Estimates for ideal, clean interfaces

[estimated r2SCAN+rVV10] K2S(111) (Fm-3m) with a RhSi(110) (P2_13) overlayer (remark: this method failed a lab check: work of separation): work of separation = 0.58 J/m²
[estimated r2SCAN+rVV10] Cu(111)/rock salt-type SrO(110) (remark: this method failed a lab check: a work of adhesion's change between two substrates): work of separation = 1.26 J/m²
[estimated r2SCAN+rVV10] I4/mmm TiGa3(112) on Fm-3m Au(100): work of separation = 2.48 J/m²
[estimated r2SCAN+rVV10] Ba3P2O8(0001) (R-3m) with a Zr3O(0001) (R-3c) overlayer (remark: this method failed a lab check: work of separation): work of separation = 0.55 J/m²
[estimated r2SCAN+rVV10] Hf2Si(211) (I4/mcm) with a Ni2Si(001) (Pnma) overlayer: work of separation = 4.03 J/m²
[estimated r2SCAN+rVV10] P63/mmc MnAs(10-10) on Fdd2 Y3Ge5(001): work of separation = 1.54 J/m²
[estimated r2SCAN+rVV10] P42/mnm CoGa3(001) on F-43m YNiSb(100) (remark: this method failed a lab check: work of separation): work of separation = 2.31 J/m²
[estimated r2SCAN+rVV10] V3Sn(100) (Pm-3n) with a TaN(100) (Fm-3m) overlayer: work of separation = 3.29 J/m²
[estimated r2SCAN+rVV10] Cr2AlC(0001) (P6_3/mmc) with a ScSi(111) (Cmcm) overlayer: work of separation = 3.87 J/m²
[estimated r2SCAN+rVV10] Immm Nb3B4(101) on P-3m1 Ac2O3(0001) (remark: this method failed a lab check: work of separation): work of separation = 2.01 J/m²
[estimated r2SCAN+rVV10] ScPt3(111) (Pm-3m) with a Nb2GaC(0001) (P6_3/mmc) overlayer: work of separation = 4.75 J/m²
[estimated r2SCAN+rVV10] R-3m LiPb(10-11) on I41/a BaMoO4(001) (remark: this method failed a lab check: work of separation): work of separation = 0.78 J/m²
[estimated r2SCAN+rVV10] LaYO3(100) (Pnma) with a SrF2(110) (Fm-3m) overlayer: work of separation = 0.99 J/m²
[estimated r2SCAN+rVV10] Na2HgO2(001) (I4/mmm) with a TiRu(100) (Pm-3m) overlayer (remark: this method failed a lab check: work of separation): work of separation = 4.29 J/m²
[estimated r2SCAN+rVV10] Ti2O(0001) (P-3m1) with a Sb(01-15) (R-3m) overlayer: work of separation = 2.68 J/m²
[estimated r2SCAN+rVV10] RbIO3(11-20) (R3m) with a CsS(011) (Immm) overlayer: work of separation = 0.28 J/m²
[estimated r2SCAN+rVV10] Ge(100) (Fd-3m) with a KYS2(0001) (R-3m) overlayer: work of separation = 0.3 J/m²
[estimated r2SCAN+rVV10] LaRu2(111) (Fd-3m) with a W5Si3(110) (I4/mcm) overlayer: work of separation = 3.21 J/m²
[estimated r2SCAN+rVV10] MgCu2(110) (Fd-3m) with a Ni3C(01-12) (R-3c) overlayer: work of separation = 3.57 J/m²
[estimated r2SCAN+rVV10] ThIr5(0001) (P6/mmm) with a TiW(100) (Fd-3m) [bcc (100)] overlayer: work of separation = 5.88 J/m²
[estimated r2SCAN+rVV10] Pm-3m SrTl(100) on P63mc MoN(10-10): work of separation = 2.04 J/m²
[estimated r2SCAN+rVV10] Mo5Si3(100) (I4/mcm) with a SrMg(100) (Pm-3m) overlayer: work of separation = 2.69 J/m²
[estimated r2SCAN+rVV10] Ga(010)/TiSi2(010) (C54 type) (remark: this method has passed no lab check, and failed one on pairs that react): work of separation = 2.14 J/m²
[estimated r2SCAN+rVV10] K2PtCl6(111) (Fm-3m) with a W(111) (Pm-3n) overlayer (remark: this method failed a lab check: work of separation): work of separation = 1.98 J/m²